Rough figures, taken from calculations and perturbed at random.

At the approximate r2SCAN+rVV10 with HSE06 band edges level, the electron barrier from the bottom layer into the top layer for the 2D heterostructure HfS2/PbFI is -0.94 eV.
[approximate HSE06+SOC] The change in electron Schottky barrier height for B for Ge in plane 1 (site 2, with 2 Ti, 2 Ge and 2 Si as neighbours) at a contact of amorphous Ti0.50(Si,Ge)0.50 on Si0.5Ge0.5, sample 4 is 0.16 eV.
For the dopant energy difference (Si0.75Ge0.25 interior minus Si interior) for Se in place of Ge or Si at the interface of Si0.75Ge0.25 on Si(110) (1.19×10¹⁴ per cm²) (remark: the alloy is an ordered stand-in), the approximate HSE06 value is -0.14 eV.
The entry for the Sn (100)–1L PtS2 interface records the approximate r2SCAN+rVV10 W_ad (unrelaxed) as 0.19 J m-2.
We report the approximate r2SCAN+rVV10 with HSE06 band edges electron barrier from the bottom layer into the top layer for MoS2 on MoTe2 as -0.57 eV.
Approximate r2SCAN (Ansatz, on VASP's structure) segregation energy with respect to a bulk site for Se for Ge in plane 3 (site 3, with 3 Ge and 1 Si as neighbours) at a contact of amorphous Ti0.62(Si,Ge)0.38 on Si0.5Ge0.5, sample 4: about -1.11 eV.
For the GaSb/AlxGa1−xSb (x = 0.5625) interface, coherently strained to (001)-oriented InAs, approximate HSE06+SOC gives the hole barrier from the first layer into the second layer as about 0.4 eV.
In this work, the electron barrier from the bottom layer into the top layer for WTeSe on HfS2 at the approximate r2SCAN+rVV10 with HSE06 band edges level is about 1.04 eV.
The predicted E_F − E_v at the interface for Pd2Si (0001)/Rb2S3 (110) (remark: this method failed a lab check: a barrier's change between two metals on one substrate), using approximate r2SCAN+rVV10 with HSE06 band edges, is about 0.92 eV.
If approximate HSE06 is used for a Ga vacancy paired with Sc substituting for Ga in wurtzite GaN (#186) (remark: Sc_Ga–v_Ga can rearrange into a lower defect), the resulting E_bind (isolated defects minus complex) for E_F at the VBM is -0.3 eV.
In the approximate r2SCAN with HSE06 band edges description of Cd on c-BN(001) (remark: this method failed its lab check), the E_c − E_F at the interface is about 3.6 eV.
For sample 4 of the a-Ti0.33(Si,Ge)0.67/Si0.5Ge0.5 contact stack with P in place of Ge in the film (site 4, coordination shell of 2 Ti, 3 Ge and 1 Si), the change in electron Schottky barrier height at the approximate r2SCAN (VASP, relaxed) level of theory is about -0.2 eV.
